# Estimates from a network trained on simulations for possibly hypothetical materials (not first-principles results)

Crystal; Space group; Case; Functional; Remark; Result
Zn2Co3O8; P6_3mc; -; ML-PBEsol+U; -; optical dielectric constant 11
HfY3N; Pmn2_1; (010) facet; an ML model of the study of adsorption in HSE06+D4 (starting from r²SCAN's structures); -; energy of adsorption of nitrogen from D4-corrected HSE06 -2.8 eV
Al4As2Se3; Cmc2_1; (110) facet, from the bulk band edges; ML-r²SCAN+rVV10; -; IP 5.9 eV
HfSiO4(101) with a Cu(001) overlayer; -; -; ML-r²SCAN+rVV10 with HSE06 band edges; -; Φ_Bn 3.5 eV
Sc5ZrAl4; P4/mmm; -; ML-r2SCAN; -; compression modulus 79 GPa
CaNiC; P4_2/mmc; (100) facet; ML-r2SCAN; -; γ_surf 1.5 J/m^2
Ba4As3; Pbam; -; ML-r²SCAN+rVV10; -; compression modulus 34 GPa
Rh2P/In2AsP(110) Schottky junction; -; -; ML-r²SCAN with HSE06 band edges; this method failed a lab check; Φ_Bn -0.1 eV
Mn5Si3O12; I4_1/a; -; ML-r²SCAN+U; -; hole mass 17 m0
Ga2Ge2O7; P2/m; -; ML-r2SCAN; -; hole mass 4 m0
Ag64As12Sb15Se9 glass (at.%); -; -; ML-r²SCAN with HSE06's shift; "a learned potential made the glass; this method failed a lab check"; estimated Tauc gap 1.1 eV
Ge16H12N2O2; P-1; -; ML-r²SCAN+rVV10; -; hole mass 0.9 m0
Cu2BeGeSe4; I-42m; (101) surface, from the bulk band edges; ML-r2SCAN; -; IP 5.3 eV
Ge11As31Te7Se51 glass (at.%); -; -; ML-r²SCAN+rVV10; a learned potential made the glass; density 4.5 g/cm^3
β-tungsten; -; dilute-limit Si incorporation; ML-r2SCAN; -; heat of solution with respect to the pure elemental solute 0.2 eV
rock salt-structured TaN(001) with an Os(0001) overlayer; -; -; ML-r²SCAN+rVV10; this method failed a lab check; work of separation 4.3 J/m^2
Zr2Sn; R3m; -; ML-r2SCAN; -; compression modulus 107 GPa
CaMo3S4; P-1; neutral S-site vacancy, S-rich; ML-r²SCAN+rVV10; -; defect formation enthalpy ΔH_f 3.7 eV
CrFe6Co10GeRh6; R3m; -; ML-HSE06; -; estimated band-gap energy 0.0 eV
Li3SbSe4; P-43m; -; ML-r2SCAN; without LO-TO splitting; top zone-centre optical mode 336 1/cm
Y3Al5O12(110)/GaAs(100) interface; -; -; ML-r²SCAN+rVV10 with HSE06 band edges; -; VBO (film relative to the substrate) -3.8 eV
Cu2TiSe3; C2/m; As on Se's site, in the growth that favours it most; ML-r²SCAN with HSE06 band edges; further charges may be stable; ΔH_f (E_F = E_VBM + E_g/2) 0.6 eV
Ag5S2F2; C2/m; -; ML-r2SCAN; -; estimated band-gap energy 0.0 eV
LiBiS2; I4_1/amd; -; ML-r2SCAN; -; average electron effective mass 0.17 m0